Please note that all values here are machine-learned estimates of the indicated method's results, not actual calculations or measurements. Some random noise has been added.

When the Au-on-Si substitution and La substituting for Si side by side in SiGe, ordered as zinc blende (the real alloy is random) is treated with estimated HSE06, the pair binding strength (energy by which the neutral pair lies below its separate neutral constituents) is 1.0 eV.
Density functional theory with estimated HSE06 puts the sequential binding energy (energy with which the preformed neutral cluster holds one further neutral interstitial) for F at an interstitial site held at the vacancy-dopant cluster AsV in silicon at about 2.81 eV.
The value we adopt for the estimated HSE06 defect-defect binding energy of a substitutional C atom as a nearest neighbour of Cl occupying one Si site in silicon (remark: all defects neutral) is 1.1 eV.
Our estimated HSE06 estimate of the cumulative binding energy for a single Al2P2V defect in germanium (remark: all defects neutral) is 3.40 eV.
The estimated HSE06 total complex binding energy (summed formation energies of the neutral constituents minus that of the neutral cluster) for the dopant-decorated vacancy AlBiV in germanium is 2.33 eV.
